Estimated by a model fitted to DFT

Formula; Space group; System; Method; Remark; Result
β-Si3N4; P63/m; one Sc atom in place of a host Si atom with Ca on the Si sublattice as its nearest neighbour; surrogate HSE06; shallow levels aren't counted; transition level for +1/0 relative to the VBM 0.28 eV
alpha-quartz SiO2; P3221; Ge-on-Si substitution as a nearest neighbour of O occupying one Si site; ML-estimated HSE06; shallow levels aren't counted; 0/-1 ionization level above the VBM 4.76 eV
HfSiO4; I41/amd; migration of interstitial Mn, zircon-type, charge +2; ML-estimated HSE06; -; migration barrier 0.46 eV
β-Ga2O3; -; S at an O site paired with a Fe interstitial; ML-predicted HSE06; -; binding energy (positive if they attract) (Fermi level at mid-gap) 0.07 eV